Estimates for ideal, clean interfaces

- tetragonal Ba2OTe(001)/orthorhombic Ba2ZnBi2(010): estimated r2SCAN+rVV10 work of separation W_sep 0.6 J m⁻²
- CaCu5-type ThIr5(10-10)/orthorhombic YGe(001): estimated r2SCAN+rVV10 work of separation W_sep 3.9 J m⁻²
- hexagonal Ru(0001)/monoclinic Al2Ge2O7(11-1): estimated r2SCAN+rVV10 (remark: this method failed a lab check: work of separation) work of separation W_sep 1.3 J m⁻²
- orthorhombic FeB(210)/cubic TiIr3(100): estimated r2SCAN+rVV10 work of separation W_sep 4.5 J m⁻²